Surrogate-model predictions

At the ML-predicted r²SCAN+rVV10 level, the hexagonal ruthenium(0001)/hexagonal tantalum disulfide (0001) interface shows a separation work of 2.35 J m⁻².